Predictions of a model fitted to DFT for materials that may not exist.

compound & space group & system & theory & remark & result \\
\hline
bilayer V2PdSe6 & - & - & ML-r2SCAN+rVV10 & this method failed a lab check & energy per unit area required to separate the layers 0.378 J m⁻² \\
interface of In0.5625Al0.4375As0.0625P0.9375 with InGaP (In fraction 0.3125), strained to GaAs (001) & - & - & ML-HSE06 + SOC & this method failed a lab check & hole barrier from In0.5625Al0.4375As0.0625P0.9375 into In0.3125Ga0.6875P -0.22 eV \\
ZrScN2 & Fmmm & - & ML-DFT (PBEsol) & - & electrical resistivity at 300 K 10.2 uOhm cm \\
LiAlTeSe & I-42d & - & ML-HSE06 with spin-orbit coupling & - & predicted band gap 3.24 eV \\
Rb2ZrTe3O12 & P4332 & - & ML-HSE06 hybrid DFT & - & predicted band gap 3.47 eV \\
NbP2 (niobium diphosphide) & C2/m & (20-1) face & ML-r2SCAN meta-GGA & - & r²SCAN ΔE_ads(H) -0.31 eV \\
V(NO3)2 & C2/m & - & ML-r2SCAN+U & without LO-TO splitting & top zone-centre optical mode 1559 cm-1 \\
GaAl on an a-SiO2 substrate & - & - & ML-r2SCAN meta-GGA & a learned potential made the glass & rigid work of separation 0.51 J m⁻² \\
Al(111) on Ti5Si3(10−10) (Mn5Si3 structure) & - & - & ML-r2SCAN+rVV10 & this method failed a lab check & reversible work per unit area to separate the interface into two free surfaces 2.74 J m⁻² \\
amorphous SiO2/HfO2 with an oxide layer of 75% Ge and 25% Ce & - & - & ML-r2SCAN meta-GGA & a learned potential made the glass; this method failed a lab check; the HfO2 is largely crystalline & threshold-voltage change (ΔV_TH) -0.296 V \\
(11-1) ScZr3C2 surface & P2/m & - & ML-r2SCAN meta-GGA & - & work function φ 3.39 eV \\
interface of β-AlIn0.25Ga0.75O3 with β-Al0.5In0.25Ga1.25O3, strained to β-AlScO3 (010) & - & - & an ML model of a dielectric-dependent hybrid + SOC & this method failed a lab check & electron barrier from β-AlIn0.25Ga0.75O3 into β-Al0.5In0.25Ga1.25O3 -0.41 eV \\